compound; method; remark; ΔEf [eV atom⁻¹]
a-Co₅₀B₅₀; ML-DFT (r2SCAN); a learned potential made the glass; -0.08
amorphous Sb53Hf47 oxide; ML-r2SCAN+rVV10; a learned potential made the glass; -2.48